Properties predicted by machine learning for possibly hypothetical materials.

We ran ML-DFT-r2SCAN on the (510) facet of Th2B2C3 (space group Pnnm) and found that its E_surf is 1.4 J m⁻².

When the (10-2) facet of RhCoTi2Sb2 (space group Pm) is calculated with ML-DFT-r2SCAN, the E_surf is 1.8 J m⁻².

When the (0001) surface of Hf2GaSn (space group P63/mmc) is calculated with ML-DFT-r2SCAN, the E_surf is 1.6 J m⁻².

We ran ML-DFT-r2SCAN on the (20-3) facet of SnLiF5 (space group C2/c) and found that its E_surf is 0.3 J m⁻².

We ran ML-DFT-r2SCAN on the (111) facet of Nd2PbSi2S8 (space group Cc) and found that its E_surf is 0.4 J m⁻².

We ran ML-DFT-r2SCAN on the (010) facet of HgRbSeO3 (space group P-1) and found that its E_surf is 0.2 J m⁻².

We ran ML-DFT-r2SCAN on the (30-32) surface of MgN (space group P-62m) and found that its E_surf is 1.5 J m⁻².

When the (110) surface of Li11Sr (space group I41/amd) is calculated with ML-DFT-r2SCAN, the E_surf is 0.5 J m⁻².

We ran ML-r2SCAN+rVV10 on the (001) facet of InBa3Na (space group Cmcm) and found that its E_surf is 0.4 J m⁻².

When the (001) surface of CrWB (space group Cmcm) is calculated with ML-DFT-r2SCAN, the E_surf is 3.6 J m⁻².

When the (111) facet of IrBa15Na16O48 (space group P-1) is calculated with ML-r2SCAN+U, the E_surf is 0.5 J m⁻².

When the (11-2) facet of SnLi5As4 (space group C2/m) is calculated with ML-DFT-r2SCAN, the E_surf is 0.4 J m⁻².